Estimates from a network trained on simulations for real and hypothetical materials (not calculations)

We ran ML-r²SCAN + spin-orbit coupling on orthorhombic Zn3Se2S [Immm] and found that its conduction-band spin splitting is 0 meV.

We ran ML-r2SCAN on tetragonal Mo2V3 [I4/mmm] and found that its DOS(E_F) is 1.0 per eV per atom.

When Rb2NaPaTe4 [C2/m] is calculated with ML-r²SCAN + spin-orbit coupling, the coefficient α of the linear-in-k spin splitting in the conduction band is 0.000 eV Å.

When amorphous Hf60Zr28La8Si4 oxide is calculated with ML-r²SCAN+rVV10 (remark: a learned potential made the glass), the mean cation coordination number is 6.4.

We ran ML-r²SCAN+rVV10 with HSE06 band edges on Mg vacancy in Ca3Mg6Sb4N2 [Pm] (in the growth that favours it most) (remark: further charges may be stable) and found that its formation energy E_f of the defect with charge -1 for a Fermi level at the top of the valence band is 2.1 eV.

We ran ML-r²SCAN+rVV10 on monoclinic NiGa6Ca3B2O16 [Pc] (T = 300 K) and found that its lattice thermal conductivity at a grain size of 100 nm is 2.1 W/(m K).

We ran ML-r²SCAN with HSE06 band edges on a Sn-on-Sb substitution in trigonal Al3Sr3Ge2SbO14 [P321] (at the chemical potential limit most favorable to the defect) (remark: further charges may be stable) and found that its formation energy E_f of the defect with charge 0 for a Fermi level at the top of the valence band is 1.6 eV.

When Rb2CrOF5 [Cmcm] is calculated with ML-r²SCAN+U, the energy separation to the next conduction band of the same spin is 0.0 eV.

We ran ML-r2SCAN on orthorhombic Ta4N3Cl6O2F [P212121] and found that its highest e_31,f under substrate clamping is 0.14 C/m2.

We ran ML-DD-r²SCANH on Sn2H2S3 [P-421c] and found that its smallest vertical gap relative to the band gap E_g, both from DD-r2SCANH is 0.03 eV.

When TiPtAuAl [Pm] is calculated with ML-r2SCAN, the ε″ (interband, 0.5 eV) is 36.

We ran ML-r2SCAN on orthorhombic YBa3As9P27 [Cmmm] and found that its average volume per atom is 24 Å3/atom.